Machine-learning estimates for possibly hypothetical materials (not calculations)

BaF₂O₇Si₂Y₂ (space group P-1), substitutional lanthanum impurity at the barium site, in the growth limit that most favours this defect by ML-r2SCAN with HSE06 band edges (remark: further charges may be stable) -> formation energy with the Fermi level at midgap -0.6 eV
La3YO6 (space group R-3), N on O's site, in the growth that favours it most by ML-r2SCAN with HSE06 band edges (remark: further charges may be stable) -> formation energy with the Fermi level at midgap 1.5 eV